Within ML-r2SCAN, Sr4GdFeSb2O12 [R3] (at 300 K) is found to have a lattice heat conductivity of 1.94 W m⁻¹ K⁻¹.

Within ML-r2SCAN, Mg5Rh2Pt [Pbam] is found to have a resistivity–mean free path product along the best axis of 15.8 ×10⁻¹⁶ Ω m².

Within ML-r2SCAN, Er2Cu2In [P4/mbm] is found to have a lowest-energy plasmon of 13.4 eV.

Within ML-r²SCAN+rVV10, Ba2OTe [Cmcm] is found to have a m_e* along c of 0.49 m_0.